Surrogate-model predictions

At the surrogate r2SCAN+rVV10 level, the scandium(0001)/barium fluoride (111) (fluorite structure) interface (remark: this method failed a lab check: a work of adhesion's change between two substrates) shows a work of separation W_sep of 0.9 J m⁻².